{"compound": "BiAlO3/Ca0.5Ba0.5HfO3 heterostructure, coherently strained to (001)-oriented Ba0.5Pb0.5TiO3", "method": "an ML model of a dielectric-dependent hybrid with spin–orbit coupling", "remark": "this method failed a lab check", "hole barrier from the first layer into the second [eV]": 1.03}
{"compound": "melt-quenched amorphous AsTe (atomic ratio As:Te = 28:72)", "method": "ML-r²SCAN with HSE06's shift", "remark": "a learned potential made the glass; this method failed a lab check", "estimated Tauc gap [eV]": 0.63}
{"compound": "tetragonal Cu2HgSiTe4(110) with a tetragonal Ba2ZrO4(001) overlayer", "method": "ML-r²SCAN+rVV10 with HSE06 band edges", "valence offset (film less substrate) [eV]": -1.60}
{"compound": "Sn(100) on KCl(110) (rock salt structure)", "method": "ML-r²SCAN+rVV10 with HSE06 band edges", "electron barrier [eV]": 2.94}